Within ML-r2SCAN+rVV10, Cs3LaBr6 (space group C2/c) is found to have a me* of 23.7 m₀.
Within ML-r2SCAN+rVV10, Se₁₀H₈O₃ (space group P1̄) is found to have a me* of 1.33 m₀.
Cl₂HVO₄·2H₂O (space group P2₁/c) was studied in ML-r²SCAN, where its me* equals 12.2 m₀.
Within ML-r²SCAN, C₈H₄BrNO₃ (space group Fdd2) is found to have a me* of 6.9 m₀.
Ra₆SrZr(BO₃)₆ (space group R3̄) was studied in ML-r²SCAN, where its me* equals 3.7 m₀.
Rb₃BrCl₂ (space group Immm) was studied in ML-r2SCAN+rVV10, where its me* equals 0.42 m₀.
Within ML-r2SCAN+rVV10, without spin-orbit coupling, over all directions, Er6Si2Pt4O21 (space group C222) is found to have a me* of 1.61 m₀.
Within ML-r2SCAN+U, Ba₂TmCu₃O₆ (space group R3c) is found to have a me* of 2.02 m₀.
C₈H₅TaO₂ (space group P1̄) was studied in ML-r2SCAN+rVV10, where its me* equals 5.2 m₀.
Ba3MnO5 (space group I4/mcm) was studied in ML-r2SCAN+U, where its me* equals 10.1 m₀.
Within ML-r²SCAN, Ba3GeSe5 (space group C2221) is found to have a me* of 0.81 m₀.
Within ML-r²SCAN, Cs₃Ni(O₂)₄ (space group I4̄2m) is found to have a me* of 14.8 m₀.
Within ML-r2SCAN, without spin-orbit coupling, over all directions, LiPS₂ (space group I4̄2d) is found to have a me* of 0.67 m₀.
Rb₂KUF₆ (space group Imma) was studied in ML-r2SCAN+U, where its me* equals 0.51 m₀.
Within ML-r2SCAN+rVV10, RbNaHfS3 (space group C2/c) is found to have a me* of 1.18 m₀.
Fr₅ReO₆ (space group C2/m) was studied in ML-r²SCAN, where its me* equals 0.76 m₀.
Within ML-r2SCAN+rVV10, Ag₂CuPO₄ (space group P2₁/m) is found to have a me* of 0.69 m₀.
Within ML-r2SCAN+U, CdFe4V2O12 (space group Fdd2) is found to have a me* of 13.0 m₀.
Within ML-r2SCAN+rVV10, CsRb₆Ta₃Tl₂Se₄S₈ (space group Cc) is found to have a me* of 2.67 m₀.
Within ML-r2SCAN+rVV10, C10H8Br2N2Ir (space group C2/c) is found to have a me* of 7.6 m₀.
CeAgAuF8 (space group I4/m) was studied in ML-r²SCAN, where its me* equals 17.6 m₀.
Ca₂PdF₈ (space group C2/m) was studied in ML-r2SCAN+rVV10, where its me* equals 5.6 m₀.
Within ML-r2SCAN+rVV10, (CH₄)₁₂(CSe₂) (space group C2) is found to have a me* of 1.47 m₀.
Sr₂Si₅N₈ (space group Pmn2₁) was studied in ML-r2SCAN+rVV10, where its me* equals 0.88 m₀.
Within ML-r²SCAN, Ni3SiO4Br2 (space group P-1) is found to have a me* of 16.9 m₀.
K₃Y₂AlO₆ (space group C2/m) was studied in ML-r²SCAN, where its me* equals 0.63 m₀.
Hg₆CdAs₄Br₆ (space group Pa3̄) was studied in ML-r2SCAN+rVV10, where its me* equals 0.88 m₀.
Within ML-r2SCAN+rVV10, Si₁₄H₁₂Pd₂N₂O₃ (space group P1̄) is found to have a me* of 1.63 m₀.
MgAl₂Se₂S₂ (space group R3̄m) was studied in ML-r2SCAN+rVV10, without spin-orbit coupling, over all directions, where its me* equals 0.38 m₀.
Within ML-r²SCAN, Ac₂O₂Te (space group C2/c) is found to have a me* of 0.61 m₀.
Gd₂Hf₂O₇ (space group C2/m) was studied in ML-r2SCAN+U, where its me* equals 0.52 m₀.
Within ML-r2SCAN+rVV10, Cs₂TlSb (space group Fm3̄m) is found to have a me* of 0.40 m₀.